HgCuF6 (space group R-3m); ML-r²SCAN; reflectivity at 550 nm: 26.1 %
BaCu3 (space group P63/mmc); ML-r²SCAN; reflectivity at 550 nm: 54.2 %
Ta3Hf4Au (space group Pmm2); ML-r²SCAN; reflectivity at 550 nm: 54.2 %
SrMgSb2Au9 (space group Immm); ML-r²SCAN; reflectivity at 550 nm: 63.4 %
Ta2Ni9Co (space group P4/mmm); ML-r²SCAN; reflectivity at 550 nm: 61.7 %
Sr2Ca6DyAl6 (space group P4/mbm); ML-r²SCAN; reflectivity at 550 nm: 56.6 %
Tm3Te2S (space group C2/m); ML-r²SCAN; reflectivity at 550 nm: 38.2 %
LaZnNiP2 (space group Pm); ML-r²SCAN; reflectivity at 550 nm: 41.1 %
Cr4ZrN5 (space group I4/m); ML-r²SCAN; reflectivity at 550 nm: 38.2 %
TiB12 (space group Fm-3m); ML-r²SCAN; reflectivity at 550 nm: 32.1 %
CaLaIn2 (space group P4/mmm); ML-r²SCAN; reflectivity at 550 nm: 64.1 %
ScRh4B4 (space group P42/nmc); ML-r²SCAN; reflectivity at 550 nm: 52.6 %